Predictions of a model fitted to DFT for known or invented materials (not first-principles results)

We ran ML-r2SCAN+rVV10 on amorphous Ba26Te32Se42 (remark: a learned potential made the glass) and found that its ρ is 5.26 g/cc.

When a-Ge0.26Sb0.16Te0.37Se0.21 is calculated with ML-r2SCAN+rVV10 (remark: a learned potential made the glass), the ρ is 5.33 g/cc.